Estimated by a model fitted to DFT

surrogate DFT-HSE06 run on wurtzite gallium nitride, complex formed by boron incorporated on the gallium sublattice and hafnium incorporated on the gallium sublattice finished: binding energy E_b for Fermi energy at mid-gap (energy cost of separating the pair) = 0.16 eV
ML-DFT-HSE06 run on monoclinic hafnium oxide in P2_1/c, complex formed by a missing hafnium atom and the oxygen self-interstitial finished: binding energy E_b for neutral defects (energy cost of separating the pair) = 1.94 eV